Estimated by a model fitted to DFT

{"formula": "Ca-terminated CaSnO₃(010) covered by RuAl(110)", "xc": "ML-estimated r2SCAN+rVV10", "remark": "this method failed a lab check: a work of adhesion's change between two substrates", "ideal work of separation [J m⁻²]": 1.15}
{"formula": "film of Sm(0001) (P6₃/mmc) on Ti₃SiC₂(0001) (P6₃/mmc)", "xc": "ML-estimated r2SCAN+rVV10", "ideal work of separation [J m⁻²]": 3.51}
{"formula": "film of PtSi(011) (Pnma) on K₂S(110) (Fm3̄m)", "xc": "ML-estimated r2SCAN+rVV10", "remark": "this method failed a lab check: work of separation", "ideal work of separation [J m⁻²]": 0.97}
{"formula": "film of NbAu₂(101̄0) (P6/mmm) on TiIr₃(111) (Pm3̄m)", "xc": "ML-estimated r2SCAN+rVV10", "ideal work of separation [J m⁻²]": 5.41}
{"formula": "Fm-3m ZrC(100) on Pnnm CrB4(001)", "xc": "ML-estimated r2SCAN+rVV10", "ideal work of separation [J m⁻²]": 3.04}
{"formula": "film of YSi₂(103) (I4₁/amd) on RuAl₂(111) (Fddd)", "xc": "ML-estimated r2SCAN+rVV10", "remark": "this method failed a lab check: work of separation", "ideal work of separation [J m⁻²]": 2.29}
{"formula": "film of Si(100) (Fd3̄m) on Cu₃TaSe₄(100) (P4̄3m)", "xc": "ML-estimated r2SCAN+rVV10", "ideal work of separation [J m⁻²]": 0.73}
{"formula": "Fm-3m Pd(110) on I-42m Cu2HgGeS4(103)", "xc": "ML-estimated r2SCAN+rVV10", "remark": "this method failed a lab check: work of separation", "ideal work of separation [J m⁻²]": 2.29}
{"formula": "film of Ta(110) (Im3̄m) on Ga₂Se₃(010) (Cc)", "xc": "ML-estimated r2SCAN+rVV10", "remark": "this method failed a lab check: work of separation", "ideal work of separation [J m⁻²]": 2.55}
{"formula": "film of ThS₂(001) (Pnma) on SnSb₂Te₄(0001) (R3̄m)", "xc": "ML-estimated r2SCAN+rVV10", "ideal work of separation [J m⁻²]": 0.47}
{"formula": "C2/m TiO(20-1) on Fm-3m MgO(100)", "xc": "ML-estimated r2SCAN+rVV10", "remark": "this method failed a lab check: work of separation", "ideal work of separation [J m⁻²]": 2.24}
{"formula": "P63/mmc Os(0001) on P63/mmc Ta2GaC(0001)", "xc": "ML-estimated r2SCAN+rVV10", "ideal work of separation [J m⁻²]": 6.14}
{"formula": "Fd-3m PrPt2(110) on P63mc AlN(11-20)", "xc": "ML-estimated r2SCAN+rVV10", "remark": "this method failed a lab check: work of separation", "ideal work of separation [J m⁻²]": 2.19}
{"formula": "film of Pd₂Ge(101̄0) (P6̄2m) on Ge₂ON₂(110) (Cmc2₁)", "xc": "ML-estimated r2SCAN+rVV10", "remark": "this method failed a lab check: work of separation", "ideal work of separation [J m⁻²]": 1.77}
{"formula": "film of HfC(100) (Fm3̄m) on Tm(0001) (P6₃/mmc)", "xc": "ML-estimated r2SCAN+rVV10", "ideal work of separation [J m⁻²]": 2.72}
{"formula": "Pa-3 PdAs2(110) on Pm-3m TaIr3(100)", "xc": "ML-estimated r2SCAN+rVV10", "ideal work of separation [J m⁻²]": 3.56}
{"formula": "film of Zn(0001) (P6₃/mmc) on HfO₂(101̄) (P2₁/c)", "xc": "ML-estimated r2SCAN+rVV10", "remark": "this method failed a lab check: work of separation", "ideal work of separation [J m⁻²]": 0.79}
{"formula": "film of Pd(110) (Fm3̄m) on Dy₂O₂Te(103) (I4/mmm)", "xc": "ML-estimated r2SCAN+rVV10", "remark": "this method failed a lab check: work of separation", "ideal work of separation [J m⁻²]": 1.82}
{"formula": "film of Co₂B(110) (I4/mcm) on PrOI(001) (P4/nmm)", "xc": "ML-estimated r2SCAN+rVV10", "remark": "this method failed a lab check: work of separation", "ideal work of separation [J m⁻²]": 0.63}
{"formula": "film of NaH(100) (Fm3̄m) on In₂Ge₂O₇(111) (C2/m)", "xc": "ML-estimated r2SCAN+rVV10", "ideal work of separation [J m⁻²]": 1.17}
{"formula": "P-3m1 HfTe2(0001) on I4/mcm TiSb2(101)", "xc": "ML-estimated r2SCAN+rVV10", "ideal work of separation [J m⁻²]": 0.5}
{"formula": "P63/mmc Li3P(0001) on P4/mbm KAlF4(001)", "xc": "ML-estimated r2SCAN+rVV10", "ideal work of separation [J m⁻²]": 0.56}
{"formula": "film of BaNb₄O₆(100) (P4/mmm) on Rh(100) (Fm3̄m)", "xc": "ML-estimated r2SCAN+rVV10", "ideal work of separation [J m⁻²]": 4.09}
{"formula": "AgMg(110) on MoN-ended MoN(11−20) (δ-MoN structure)", "xc": "ML-estimated r2SCAN+rVV10", "remark": "this method has passed no lab check, and failed one on pairs that react", "ideal work of separation [J m⁻²]": 2.34}
{"formula": "film of Pt₃Si(110) (C2/m) on Hf₂N₂S(0001) (P3̄m1)", "xc": "ML-estimated r2SCAN+rVV10", "remark": "this method failed a lab check: work of separation", "ideal work of separation [J m⁻²]": 1.88}
{"formula": "film of InSb(110) (F4̄3m) on TbNiSb(110) (F4̄3m)", "xc": "ML-estimated r2SCAN+rVV10", "ideal work of separation [J m⁻²]": 1.65}
{"formula": "film of Co₃O₄(110) (Fd3̄m) on SrTiO₃(110) (Pm3̄m)", "xc": "ML-estimated r2SCAN+rVV10", "ideal work of separation [J m⁻²]": 2.55}
{"formula": "Cmcm SrSn(010) on P63/mmc ZrNi3(10-10)", "xc": "ML-estimated r2SCAN+rVV10", "ideal work of separation [J m⁻²]": 1.82}
{"formula": "Ba(110) on NaCl(110) (rock salt structure)", "xc": "ML-estimated r2SCAN+rVV10", "remark": "this method failed a lab check: a work of adhesion's change between two substrates", "ideal work of separation [J m⁻²]": 0.48}
{"formula": "film of CrB₄(001) (Pnnm) on PtF₄(100) (Fdd2)", "xc": "ML-estimated r2SCAN+rVV10", "remark": "this method failed a lab check: work of separation", "ideal work of separation [J m⁻²]": 2.83}
{"formula": "film of Rb₂Se₃(010) (Cmc2₁) on PbTiO₃(100) (P4mm)", "xc": "ML-estimated r2SCAN+rVV10", "ideal work of separation [J m⁻²]": 0.75}
{"formula": "film of MgAu(111) (Pm3̄m) on CuAl(001) (C2/m)", "xc": "ML-estimated r2SCAN+rVV10", "ideal work of separation [J m⁻²]": 2.27}